Au(111) covered by tetragonal BaTiO₃(210) by ML-r2SCAN+rVV10 (remark: this method failed a lab check) -> work of separation 0.94 J/m²
P42/mnm SnO2(110) on I-42d CuPN2(101) by ML-r2SCAN+rVV10 (remark: this method failed a lab check) -> work of separation 1.51 J/m²
TiAl₃(001) covered by InGaAs₂(100) [zincblende (110)] by ML-r2SCAN+rVV10 (remark: this method failed a lab check) -> work of separation 2.12 J/m²
Fm-3m NiSi2(110) on Fm-3m Ni(111) by ML-r2SCAN+rVV10 (remark: this method failed a lab check) -> work of separation 4.01 J/m²